At the ML-HSE06 level, amorphous Al53Sc30As17 oxide (remark: a learned potential made the glass) shows a predicted gap with tail states of 5.08 eV.

At the ML-HSE06 level, amorphous As$_{59}$Te$_{7}$Se$_{34}$ (remark: a learned potential made the glass) shows a predicted band gap (tail states excluded) of 1.85 eV.